Output of a DFT surrogate for possibly hypothetical materials

We ran ML-HSE06 on triclinic barium strontium calcium oxide Ba₆SrCa₃O₁₀(011) (P-1, triclinic) (from the bulk band edges) and found that its ionization potential is 3.77 eV.
We ran ML-r2SCAN+rVV10 on hexagonal BaGeB₈O₁₅(12-31) (P-6, hexagonal) (from the bulk band edges) and found that its ionization potential is 7.97 eV.
When the (10-1) surface of NbV2Bi3Se12 (Pc) (from the bulk band edges) is calculated with ML-HSE06, the ionization potential is 5.59 eV.
We ran ML-HSE06 on double perovskite NiMnSc₂O₆(111) (from the bulk band edges) and found that its ionization potential is 7.38 eV.
When trigonal barium calcium chromium oxide BaCaCr₄O₈(0001) (P-31m, trigonal) (from the bulk band edges) is calculated with ML-r2SCAN+U, the ionization potential is 2.96 eV.
We ran ML-r2SCAN on rhombohedral lead iridium fluoride PbIrF₆(10-10) (R-3, rhombohedral) (from the bulk band edges) and found that its ionization potential is 6.92 eV.
We ran ML-r2SCAN on rhombohedral Ba₇Pb(BO₃)₆(10-11) (R-3, rhombohedral) (from the bulk band edges) and found that its ionization potential is 5.23 eV.
We ran ML-r2SCAN on the (20-1) surface of MgAs2O6 (C2/m) (from the bulk band edges) and found that its ionization potential is 9.25 eV.
When orthorhombic bismuth tantalate(121) (from the bulk band edges) is calculated with ML-r2SCAN, the ionization potential is 7.18 eV.
When monoclinic CaSn(PO₄)₂(001) (C2/m, monoclinic) (from the bulk band edges) is calculated with ML-HSE06, the ionization potential is 6.11 eV.
We ran ML-r2SCAN on monoclinic mercury cadmium tungsten oxide Hg₂CdWO₆(100) (P2₁/c, monoclinic) (from the bulk band edges) and found that its ionization potential is 6.73 eV.
We ran ML-HSE06 on the (011) surface of LaPO4 (P21/c) (from the bulk band edges) and found that its ionization potential is 8.38 eV.
When tetragonal scandium molybdenum oxide Sc₂MoO₅(211) (I4/m, tetragonal) (from the bulk band edges) is calculated with ML-r2SCAN+U, the ionization potential is 5.51 eV.
We ran ML-HSE06 on tetragonal Cu₂CdSiS₄(112) (I-42m, tetragonal) (from the bulk band edges) and found that its ionization potential is 6.13 eV.
When rhombohedral Li₈OBr₃Cl₃(02-21) (R-3m, rhombohedral) (from the bulk band edges) is calculated with ML-r2SCAN, the ionization potential is 6.14 eV.
We ran ML-r2SCAN on orthorhombic lithium gallium fluoride Li₅GaF₈(010) (Cmmm, orthorhombic) (from the bulk band edges) and found that its ionization potential is 8.81 eV.
We ran ML-r2SCAN on orthorhombic nickel copper oxide Ni₂CuO₃(100) (Immm, orthorhombic) (from the bulk band edges) and found that its ionization potential is 4.62 eV.
When rhombohedral SrHf₂O₂N₂(11-23) (R3c, rhombohedral) (from the bulk band edges) is calculated with ML-r2SCAN, the ionization potential is 4.36 eV.
We ran ML-r2SCAN+U on monoclinic strontium cobalt fluoride SrCoF₅(112) (C2/c, monoclinic) (from the bulk band edges) and found that its ionization potential is 8.37 eV.
When orthorhombic potassium copper bromide KCu₂Br₃(131) (Cmcm, orthorhombic) (from the bulk band edges) is calculated with ML-HSE06, the ionization potential is 5.78 eV.
When the (101) surface of MgNiSnO4 (Imma) (from the bulk band edges) is calculated with ML-r2SCAN, the ionization potential is 4.18 eV.
When tetragonal lanthanum tungsten sulfide La₂WS₆(101) (I-42m, tetragonal) (from the bulk band edges) is calculated with ML-r2SCAN, the ionization potential is 5.74 eV.
When monoclinic scandium rhodium oxide ScRhO₃(001) (C2/c, monoclinic) (from the bulk band edges) is calculated with ML-r2SCAN, the ionization potential is 4.79 eV.
We ran ML-r2SCAN on the (3-2-12) surface of Ba2CaSi6O6N6 (R-3) (from the bulk band edges) and found that its ionization potential is 5.96 eV.